Estimates from a network trained on simulations:

Q: What does ML-RPBE give for the (0001) surface plane of Ni₁₅ZnSi₂₄ (P3m1)?
A: The E_ads(C) from RPBE is 3.48 eV.

Task: estimate the ML-RPBE result for the (010) surface plane of CdPdO₃ (Pnma).
Answer: E_ads(O) from RPBE 2.62 eV

Task: estimate the ML model of the study of adsorption in HSE06+D4 (starting from r2SCAN's structures) result for the (210) surface plane of SnAgTe (P2₁3).
Answer: HSE06-D4 adsorption energy of COOH -0.44 eV

Q: What does ML-RPBE give for the (201) surface of Ca14Hf7In2O31 (Cm)?
A: The RPBE E_ad(HCOO) is -0.74 eV.